Calculated results with some random noise added

1. monoclinic HfO2 (space group P21/c), Si on Hf's site next to Ti on Hf's site: approximate HSE06 pair binding energy (> 0 is attractive) for neutral pair from neutral constituents 0.09 eV
2. molybdenite (MoS2) (space group P63/mmc), F_S–V_Mo pair: approximate HSE06 pair binding energy (> 0 is attractive) for F_S⁰ + V_Mo⁻ → (F_S-V_Mo)⁻ 2.47 eV
3. diamond-cubic Ge (space group Fd-3m), In on Ge's site next to S on Ge's site: approximate HSE06 pair binding energy (> 0 is attractive) for In_Ge⁻ + S_Ge⁺ → (In_Ge-S_Ge)⁰ 0.88 eV
4. zinc-blende SiC, B_C–N_C pair: approximate HSE06 pair binding energy (> 0 is attractive) for Fermi energy at the valence band edge -0.47 eV
5. diamond cubic Si (space group Fd-3m), Bi on Si's site next to In on Si's site: approximate HSE06 pair binding energy (> 0 is attractive) for Fermi energy at the conduction band edge 0.74 eV
6. corundum (Al2O3), Ca_Al–Ga_Al pair: approximate HSE06 pair binding energy (> 0 is attractive) for Ca_Al⁰ + Ga_Al⁰ → (Ca_Al-Ga_Al)⁰ 0.24 eV
7. cubic Sc2O3, Al_Sc–V_O pair: approximate HSE06 pair binding energy (> 0 is attractive) for Al_Sc⁰ + V_O²⁺ → (Al_Sc-V_O)²⁺ 0.61 eV
8. GaAs, Be_Ga–Se_As pair: approximate HSE06 pair binding energy (> 0 is attractive) for Be_Ga⁻ + Se_As⁺ → (Be_Ga-Se_As)⁰ 0.12 eV
9. β-Ga2O3 (space group C2/m), Be on Ga's site next to Cl on O's site: approximate HSE06 pair binding energy (> 0 is attractive) for Be_Ga⁻ + Cl_O⁺ → (Be_Ga-Cl_O)⁰ 1.42 eV
10. hexagonal La2O3 (space group P-3m1), F on O's site next to Si on La's site: approximate HSE06 (remark: some electrons of F_O–Si_La(-5) may be the host's own; F_O–Si_La(-5) may not be converged; the host may rearrange around F_O–Si_La(-5)) pair binding energy (> 0 is attractive) for F_O⁻ + Si_La⁻ + 3 e⁻ → (F_O-Si_La)⁵⁻ 2.45 eV
11. GaN, Ge_Ga–Ge_Ga pair: approximate HSE06 pair binding energy (> 0 is attractive) for neutral pair from neutral constituents -0.78 eV
12. tetragonal SrTiO3 (space group I4/mcm), Na_Sr–H_i pair: approximate HSE06 (remark: sensitive to the host's soft mode; the perfect host can distort, which the reference lacks) pair binding energy (> 0 is attractive) for neutral pair from neutral constituents 2.97 eV